Output of a DFT surrogate for materials that may not exist

Compound  Space group  Functional  Mean sound speed [km/s]
Bi$_4$As$_4$O$_{11}$S  No. 1  ML-DFT-r2SCAN  2.0
SnZn$_2$Rh$_4$Hf  No. 123  ML-DFT-r2SCAN  2.8
AgSr$_6$O$_2$  No. 12  ML-r2SCAN+rVV10  1.9
GaRh$_4$Y$_2$Te$_3$  No. 115  ML-DFT-r2SCAN  2.1
Nb$_2$Ta$_2$Y$_5$  No. 2  ML-DFT-r2SCAN  2.3
La3Pt7Si4  P3m1  ML-DFT-r2SCAN  2.1
Au$_3$Sn$_2$Y$_3$La$_6$Ca$_3$  No. 166  ML-DFT-r2SCAN  2.1
Au$_2$Os  No. 194  ML-DFT-r2SCAN  1.7
Mg3Pt2Ir  P4/mmm  ML-DFT-r2SCAN  2.6
PbAg$_8$La$_2$CaBa  No. 35  ML-DFT-r2SCAN  1.8
PdYPt  No. 216  ML-DFT-r2SCAN  2.2
CoTa$_5$  No. 12  ML-DFT-r2SCAN  2.5